# Machine-learning estimates for real and hypothetical materials (not calculations)

monolayer ZrNCl on Rh(111) / ML-r2SCAN+rVV10 / unrelaxed work of separation 0.5 J/m²
monolayer GaS in contact with Re(0001) / ML-r2SCAN+rVV10 / unrelaxed work of separation 1.1 J/m²
monolayer PbI2 in contact with Bi(0001) / ML-r2SCAN+rVV10 / unrelaxed work of separation 0.2 J/m²
monolayer WSe2 in contact with Sc(0001) / ML-r2SCAN+rVV10 / unrelaxed work of separation 1.8 J/m²
monolayer Sb2Te3 in contact with ZrSiSe / ML-r2SCAN+rVV10 / unrelaxed work of separation 0.3 J/m²
monolayer SnSe2 on NbSe2 / ML-r2SCAN+rVV10 / unrelaxed work of separation 0.3 J/m²
monolayer HfS2 on ZrN(100) / ML-r2SCAN+rVV10 / unrelaxed work of separation 1.7 J/m²
monolayer MoTe2 in contact with Ni(110) / ML-r2SCAN+rVV10 / unrelaxed work of separation 1.5 J/m²
monolayer GeS in contact with In(001) / ML-r2SCAN+rVV10 / unrelaxed work of separation 0.5 J/m²
monolayer InSe in contact with TiTe2 / ML-r2SCAN+rVV10 / unrelaxed work of separation 0.3 J/m²
monolayer MoTe2 on Sc(0001) / ML-r2SCAN+rVV10 / unrelaxed work of separation 1.6 J/m²
monolayer InSe in contact with NbN(100) / ML-r2SCAN+rVV10 / unrelaxed work of separation 1.5 J/m²
monolayer Sb2Te3 on Ag(100) / ML-r2SCAN+rVV10 / unrelaxed work of separation 0.9 J/m²
monolayer GeS on Rh(100) / ML-r2SCAN+rVV10 / unrelaxed work of separation 3.8 J/m²
monolayer BiOCl on CoSi2(111) / ML-r2SCAN+rVV10 / unrelaxed work of separation 0.3 J/m²
monolayer GaS in contact with Cu(110) / ML-r2SCAN+rVV10 / unrelaxed work of separation 0.8 J/m²
monolayer HfSe2 on WSi2(110) / ML-r2SCAN+rVV10 / unrelaxed work of separation 0.8 J/m²
monolayer HfS2 in contact with TiC(100) / ML-r2SCAN+rVV10 / unrelaxed work of separation 0.5 J/m²
monolayer WSSe (Se side down) on TaC(100) / ML-r2SCAN+rVV10 / unrelaxed work of separation 0.5 J/m²
monolayer ZrSe2 on TiS2 / ML-r2SCAN+rVV10 / unrelaxed work of separation 0.2 J/m²
monolayer SnS2 on Ag(111) / ML-r2SCAN+rVV10 / unrelaxed work of separation 0.9 J/m²
monolayer Bi2Te3 in contact with Zr(0001) / ML-r2SCAN+rVV10 / unrelaxed work of separation 3.5 J/m²
monolayer GaTe on MoSi2(110) / ML-r2SCAN+rVV10 / unrelaxed work of separation 0.8 J/m²
monolayer GaTe in contact with Ru(0001) / ML-r2SCAN+rVV10 / unrelaxed work of separation 1.4 J/m²
monolayer GaS in contact with IrTe2 / ML-r2SCAN+rVV10 / unrelaxed work of separation 0.2 J/m²
monolayer PdSe2 in contact with WSi2(110) / ML-r2SCAN+rVV10 / unrelaxed work of separation 2.4 J/m²
monolayer WSe2 in contact with NbSe2 / ML-r2SCAN+rVV10 / unrelaxed work of separation 0.3 J/m²
monolayer HfSe2 in contact with Ru(0001) / ML-r2SCAN+rVV10 / unrelaxed work of separation 1.4 J/m²
monolayer h-BN in contact with TiC(100) / ML-r2SCAN+rVV10 / unrelaxed work of separation 0.4 J/m²
monolayer arsenene in contact with Pt3Sn(111) / ML-r2SCAN+rVV10 / unrelaxed work of separation 1.5 J/m²
monolayer WS2 in contact with VN(100) / ML-r2SCAN+rVV10 / unrelaxed work of separation 0.6 J/m²
monolayer phosphorene on ZrSiSe / ML-r2SCAN+rVV10 / unrelaxed work of separation 0.3 J/m²